Estimates, from a fitted model

For each compound: ML-estimated tensile modulus [GPa]; ML-estimated total thermal conductivity [W/(m K)]; ML-estimated average atomic volume [Å³ per atom]; ML-estimated compression modulus [GPa]; ML-estimated melting point [K]
Y<sub>2</sub>Zr<sub>1.6</sub>Ti<sub>0.4</sub>O<sub>7</sub> | 240 1.7 12.70 172 2371
Ti<sub>0.96</sub>W<sub>0.04</sub>C (space group Fm-3m) | 470 38 10.57 246 3306
Ti0.89Mo0.11C | 470 29 10.37 250 3046
Cs<sub>6</sub>Al<sub>4</sub>Sb<sub>3</sub>P<sub>3</sub> | 24 1.1 35.5 18.9 1092
Al<sub>2.3285</sub>In<sub>0.6</sub>Ni<sub>2.0495</sub>Fe<sub>0.022</sub> | 200 68 14.28 130 1481
TaN<sub>0.396</sub>C<sub>0.594</sub> | 480 46 10.83 351 3439
PrFe<sub>3.7</sub>Ga<sub>8.3</sub> | 150 9 15.59 104 1246
Ta1.9Fe1.1 (space group P63/mmc) | 260 12 15.31 236 2154